# Values estimated by a neural network for materials that may not exist

Cr3Ru on amorphous HfO2 with 7 O/nm² between them by ML-r2SCAN (remark: a learned potential made the glass; this method failed a lab check) → metal gate effective work function 4.6 eV
K7CrPd2Pb28Se39 (C2/m, monoclinic) by ML-r2SCAN → bulk modulus B 39 GPa
(10-10)-oriented YAl3C3 surface (P63/mmc, hexagonal), from the bulk band edges by ML-HSE06 → IP 3.9 eV
Al4SiO8 (C2/m), Ca on O's site, in the growth that favours it most by ML-r2SCAN with HSE06 band edges (remark: further charges may be stable) → midgap formation energy 4.2 eV
amorphous Sb44Al35Ge21 oxide by ML-r2SCAN+rVV10 (remark: a learned potential made the glass) → formation energy per atom (E_form) -2.0 eV/atom
amorphous P63La32Ba5 oxide by ML-r2SCAN with HSE06's shift (remark: a learned potential made the glass; this method failed a lab check) → predicted optical band gap Eg from the Tauc plot 6.8 eV
BaSn2O5 (Cm, monoclinic) by ML-HSE06 → static εr 15
cubic Cs2TeCl6(100) deposited on hexagonal BaAgSb(10-10) by ML-r2SCAN+rVV10 (remark: this method failed a lab check) → interface separation energy 0.2 J m-2
non-crystalline Si0.96Te0.04Ox by ML-r2SCAN+rVV10 (remark: a learned potential made the glass) → formation energy per atom (E_form) -2.9 eV/atom
amorphous Si86Ti8Al6 oxynitride with 28% N by an ML model of a learned potential → mass density (ρ) 2.6 g cm⁻³
(213)-oriented NiRh3 surface (I4/mmm, tetragonal) by ML-PBEsol → work function Φ 4.9 eV
(331)-oriented lead nickel tungstate surface (Fm-3m, cubic), from the bulk band edges by ML-r2SCAN → IP 6.1 eV
P4/nmm LaOCl(001) on Fd-3m Si(111), fit 3 by ML-r2SCAN+rVV10 with HSE06 band edges → barrier height for holes going from LaOCl to Si -3.2 eV
nickel metavanadate (R-3m, rhombohedral) by ML-r2SCAN+U+rVV10 → bulk modulus B 90 GPa
BaMnRhO6 (P312, trigonal) by ML-HSE06 → ion-clamped dielectric constant 7.3
Zr2Cu/AlAs(110) by ML-r2SCAN with HSE06 band edges (remark: this method failed a lab check) → Schottky barrier height for electrons 0.6 eV